Estimates, from a fitted model

Columns: ML-estimated energy gap [eV]; ML-estimated melting temperature [K]; ML-estimated coefficient of thermal conductivity [W/(m K)]; ML-estimated Debye temperature [kelvins]
Dy0.03Yb0.97Mg2Bi2 (P-3m1): 0.23 1183 2.60 190
Y$_2$Ga$_{0.297}$In$_{0.033}$SbS$_5$: 1.8 1366 1.04 290
Hg$_{0.75}$Ga$_{0.021}$In$_{2.079}$Ag$_{0.2}$Se$_4$: 1.2 1112 0.82 170
Hg0.986Te0.7248S0.0302Sb0.259: 0.53 657 0.401 130
BrF$_{0.7}$Cl$_{0.3}$: 2.6 232 0.87 130
AgZn$_{1.98}$Mg$_{0.02}$AlSe$_4$: 2.4 1373 1.41 240
Hg$_{0.9}$Cd$_{0.1}$Sb$_4$S$_8$: 1.6 831 0.87 190
K$_2$Mg$_{0.05}$Ni$_{0.95}$Mo$_2$O$_8$: 2.8 1285 2.12 300
PdS$_{1.9}$Se$_{0.1}$: 0.8 993 23.9 240
NaIn$_3$Se$_{4.75}$S$_{0.25}$: 2.2 1067 1.16 180
Mn2OS: 2.8 1689 3.99 340
NaFe(TeO$_4$)$_2$: 2.4 1187 3.83 430
C7ClOF4: 2.4 527 1.97 210
Na0.68K0.32AsSe2: 1.9 689 0.89 180
Zn$_3$MgF$_8$: 8.4 1230 5.1 450
AgMg2AlTe3.98Se0.02: 2.4 1209 1.19 190
Ba$_3$NbMoS$_5$Cl$_7$: 1.8 981 0.67 210
ErNbPb$_3$S$_7$: 1.3 1322 0.50 210
Sb2Se1.39Te1.61: 0.36 891 0.91 180
Ti$_3$AsSe$_4$I: 0.27 1428 1.69 220
Ag$_2$PbS$_4$Tl$_2$: 1.3 805 0.397 140
Cs4HgSe3.98Cr0.02HO0.5: 1.6 744 0.359 110
Zr$_3$TlBiS$_2$O$_{10}$: 3.1 1497 1.54 340
Ba$_2$SmTaSe$_6$: 1.1 1734 0.57 190